## (0 1 0)-oriented YLu5Tl2V4C4O28 surface (Cm, #8)
ML-r2SCAN+U results
ionization potential: 6.5 eV

## (0 1 0)-oriented AgGaTeSe surface (Cc, #9)
ML-r2SCAN+rVV10 results
ionization potential: 5.6 eV

## (1 1 -1)-oriented Tl2Al2S7 surface (C2/c, #15)
ML-r2SCAN results
ionization potential: 5.5 eV

## LiRhS2 (P21/m), (10-1) surface
ML-r2SCAN results
ionization potential: 4.9 eV

## (01-18)-oriented Na4U3NpN8 surface (R-3m, #166)
ML-r2SCAN results
ionization potential: 2.3 eV

## (1 1 1)-oriented RaBe2N2 surface (I4/mcm, #140)
ML-r2SCAN results
ionization potential: 2.5 eV

## (21-34)-oriented Sc3AcO6 surface (R-3, #148)
ML-r2SCAN results
ionization potential: 4.8 eV

## (0 0 1)-oriented Sr2WO5 surface (Pnma, #62)
ML-r2SCAN results
ionization potential: 4.3 eV

## (0 1 0)-oriented ZnBeTe2 surface (Pmn21, #31)
ML-r2SCAN results
ionization potential: 5.3 eV

## Cu2InVS4 (Ama2), (010) surface
ML-r2SCAN results
ionization potential: 5.3 eV

## (0 1 0)-oriented CaHf2O5 surface (Cmcm, #63)
ML-r2SCAN results
ionization potential: 6.3 eV

## (10-11)-oriented Mn3FeF8 surface (R-3, #148)
ML-r2SCAN results
ionization potential: 5.1 eV

## (1 0 0)-oriented LiSrCuGeSe4 surface (I-4, #82)
ML-r2SCAN results
ionization potential: 5.3 eV

## Sm2S3 (R-3m), (01-12) surface
ML-r2SCAN results
remark: 4f levels left out
ionization potential: 5.7 eV

## (10-10)-oriented CaK2Te2 surface (P-3m1, #164)
ML-r2SCAN results
ionization potential: 3.3 eV

## (11-20)-oriented CdInPTe surface (R3m, #160)
ML-r2SCAN results
ionization potential: 5.4 eV

## (1 1 0)-oriented ordered Hg0.5Zn0.5Te surface (I-42d, #122)
ML-r2SCAN results
ionization potential: 5.3 eV

## (0 0 1)-oriented K8Na8In7RhCl40 surface (P-1, #2)
ML-r2SCAN results
ionization potential: 6.3 eV

## (1 1 0)-oriented MgGeAs2 surface (I-42d, #122)
ML-r2SCAN+rVV10 results
ionization potential: 5.4 eV

## (20-21)-oriented Li2O2 surface (P63/mmc, #194)
ML-r2SCAN results
ionization potential: 3.6 eV

## (0001)-oriented ordered ZnTe0.8Se0.2 surface (P-6c2, #188)
ML-r2SCAN+rVV10 results
ionization potential: 5.5 eV

## (0 1 0)-oriented Ca2TaN3 surface (Cmc21, #36)
ML-r2SCAN results
ionization potential: 3.2 eV

## (1 2 0)-oriented ordered Ga0.5Al0.5P surface (Pna21, #33)
ML-r2SCAN+rVV10 results
ionization potential: 5.7 eV

## Li2CdTeO4 (I-42m), (001) surface
ML-r2SCAN results
ionization potential: 5.2 eV